{"compound": "Sr₂Sn₆Zn₃", "space_group": "P6̄2m, hexagonal", "method": "ML-DFT-r2SCAN", "formation energy [eV per atom]": -0.28}
{"compound": "loellingite FeAs₂(010) on a hexagonal CuAlO₂(101̄0) substrate", "method": "ML-r2SCAN+rVV10 with HSE06 band edges", "valence offset (film less substrate) [eV]": 0.47}
{"compound": "amorphous Sb55Y45 oxide", "method": "ML-DFT-r2SCAN", "remark": "a learned potential made the glass", "static dielectric constant": 15.9}
{"compound": "NaInRuZrO₆", "space_group": "R3, rhombohedral", "method": "ML-r2SCAN+U", "remark": "without LO-TO splitting", "highest zone-center phonon frequency [cm⁻¹]": 726}
{"compound": "BaCu₂Mg₃ (202̄1)", "space_group": "P6/mmm, hexagonal", "method": "ML-DFT-r2SCAN", "work function [eV]": 2.88}
{"compound": "MoIr₃ in contact with AlN(101̄0)", "method": "ML-r2SCAN with HSE06 band edges", "remark": "this method failed a lab check", "electron barrier [eV]": 3.06}
{"compound": "AgZn₂GaTe₄", "space_group": "I4̄2m, tetragonal", "method": "ML-DFT-HSE06", "electronic permittivity": 8.0}
{"compound": "ZnHfO₃", "space_group": "R3c, rhombohedral", "system": "interstitial zinc (Znᵢ) diffusion, ion charge: 2, path: the easiest", "method": "ML-HSE06 on a learned potential's paths", "migration barrier [eV]": 1.12}
{"compound": "Lu2CoTiO6", "space_group": "C2", "method": "ML-r2SCAN+U and HSE06", "electronic permittivity": 4.46}
{"compound": "HfZnAu₂", "space_group": "I4/mmm, tetragonal", "method": "ML-DFT-r2SCAN", "resistivity at 300 K [μΩ cm]": 25.8}
{"compound": "Sc₃Rh₂Al (103)", "space_group": "P4/mmm, tetragonal", "method": "ML-DFT-r2SCAN", "surface energy [J/m²]": 1.57}
{"compound": "glassy Ge₃₈Te₃₂Si₂₄In₆", "method": "ML-r2SCAN+rVV10", "remark": "a learned potential made the glass", "Young's modulus [GPa]": 47.4}
{"compound": "Ba₄TiFePd₂", "space_group": "P4/mcc, tetragonal", "method": "ML-DFT-r2SCAN", "plasma energy in r2SCAN [eV]": 1.73}
{"compound": "ErGa₃ in contact with AlGaN₂(0001̄)", "method": "ML-r2SCAN with HSE06 band edges", "remark": "this method failed a lab check; 4f levels left out", "electron barrier [eV]": 2.00}
{"compound": "ZrB₁₂ in contact with ZnSe(001)", "method": "ML-r2SCAN with HSE06 band edges", "remark": "this method failed a lab check", "electron barrier [eV]": 0.77}
{"compound": "CuAu(101)/BaO(110) (rock salt structure) stack", "method": "ML-r2SCAN+rVV10", "remark": "this method failed a lab check", "work of separation [J/m²]": 1.06}